Machine-learning estimates, not calculations

{"formula": "C2/m NbAs2(20-1) on P-3m1 BaMg2Bi2(0001)", "xc": "ML-estimated r2SCAN+rVV10", "remark": "this method failed a lab check: work of separation", "work per unit area to separate the interface into two free surfaces [J/m2]": 1.08}